Machine-learning estimates, not calculations

With estimated HSE06, we obtain for C on Hf's site next to interstitial F in monoclinic HfO2 (P21/c) a binding energy E$_{b}$ (> 0 is attractive) for neutral defects of 1.22 eV.